Machine-learning estimates, not calculations

monoclinic HfO2 [P21/c], P on O's site next to interstitial Cu
functional: ML-predicted HSE06
E_b (energy cost of separating the pair) for P_{O}⁵⁺ + Cu_{i}²⁺ → (P_{O}–Cu_{i})⁷⁺: -1.6 eV